Crystal	Symmetry	Theory	Estimated bandgap [eV]
CaCu2MgO5Ra4ScSe2	P4/nmm, tetragonal	ML-HSE06+D3	0.12
CdGe7Sc16Se32	P-43m, cubic	ML-HSEsol	1.11
BaLiPuS3	Cmcm, orthorhombic	ML-HSE06	1.94
AsCsGeHfS2Te3	P-3m1, trigonal	ML-HSE06	0.98
Cr2Cs3I9	R-3c, rhombohedral	ML-HSE06	1.90
AgLiO4Sc2	P-3m1, trigonal	ML-HSE06	4.11
La6Mg3O25P4Ra3	I4/mcm, tetragonal	ML-HSE06	5.45
C2O6SrZn	C2/c, monoclinic	ML-HSE06	6.13